{"formula": "Ru2Si3", "sg": "Pbcn", "case": "Sb on Si's site", "xc": "ML-DFT-HSE06", "remark": "further charges may be stable", "transition level above valence band (+1/0) [eV]": 1.08}
{"formula": "Al2Ag2Te3S", "sg": "C2, monoclinic", "case": "Ge dopant on an Al site (Ge_Al)", "xc": "ML-r²SCAN+rVV10 with HSE06 band edges", "remark": "further charges may be stable", "transition level above valence band (+1/0) [eV]": 1.14}
{"formula": "Na4GeO4", "sg": "P-1, triclinic", "case": "Sb dopant on a Ge site (Sb_Ge)", "xc": "ML-DFT-HSE06", "remark": "further charges may be stable", "transition level above valence band (+1/0) [eV]": 3.33}
{"formula": "InN", "sg": "F-43m, cubic", "case": "N-on-In antisite (N_In)", "xc": "ML-DFT-HSE06", "remark": "further charges may be stable", "transition level above valence band (+1/0) [eV]": 0.54}
{"formula": "RuSb3O7", "sg": "C2", "case": "Ru on O's site", "xc": "ML-DFT-HSE06", "remark": "further charges may be stable", "transition level above valence band (+1/0) [eV]": 0.66}
{"formula": "Be2C", "sg": "Fm-3m, cubic", "case": "C interstitial (C_i)", "xc": "ML-DFT-HSE06", "remark": "further charges may be stable", "transition level above valence band (+1/0) [eV]": 0.82}
{"formula": "LiTaO3", "sg": "R3c", "case": "W on Ta's site", "xc": "ML-DD-RSH-CAM", "remark": "further charges may be stable", "transition level above valence band (+1/0) [eV]": 4.60}
{"formula": "Ga2BiS4", "sg": "P4/nnc, tetragonal", "case": "As dopant on a S site (As_S)", "xc": "ML-r²SCAN with HSE06 band edges", "remark": "further charges may be stable", "transition level above valence band (+1/0) [eV]": 0.66}
{"formula": "ordered Sc0.25Al0.75N", "sg": "Pm-3m, cubic", "case": "N-on-Sc antisite (N_Sc)", "xc": "ML-DFT-HSE06", "remark": "further charges may be stable", "transition level above valence band (+1/0) [eV]": 1.40}
{"formula": "SnCd2SiAs4", "sg": "I-4, tetragonal", "case": "N dopant on a Sn site (N_Sn)", "xc": "ML-DFT-HSE06", "remark": "further charges may be stable", "transition level above valence band (+1/0) [eV]": 0.56}
{"formula": "double perovskite NbDySr2O6", "case": "W dopant on a Nb site (W_Nb)", "xc": "ML-DFT-HSE06", "remark": "further charges may be stable; 4f levels left out", "transition level above valence band (+1/0) [eV]": 3.94}
{"formula": "Zn3LaAs3", "sg": "Pnma, orthorhombic", "case": "Er dopant on an As site (Er_As)", "xc": "ML-DD-RSH-CAM", "remark": "further charges may be stable; 4f levels left out", "transition level above valence band (+1/0) [eV]": 0.31}
{"formula": "TiCuO3", "sg": "R-3, rhombohedral", "case": "Ge dopant on a Cu site (Ge_Cu)", "xc": "ML-r²SCAN with HSE06 band edges", "remark": "further charges may be stable", "transition level above valence band (+1/0) [eV]": 2.95}
{"formula": "GaP", "sg": "F-43m", "case": "P vacancy", "xc": "ML-DD-RSH-CAM", "remark": "further charges may be stable", "transition level above valence band (+1/0) [eV]": 1.35}
{"formula": "CdGeAsP", "sg": "Cc, monoclinic", "case": "In dopant on a Cd site (In_Cd)", "xc": "ML-DFT-HSE06", "remark": "further charges may be stable", "transition level above valence band (+1/0) [eV]": 1.06}
{"formula": "MoBa29O32", "sg": "Cmmm, orthorhombic", "case": "Mo interstitial (Mo_i)", "xc": "ML-DFT-HSE06", "remark": "further charges may be stable", "transition level above valence band (+1/0) [eV]": 3.00}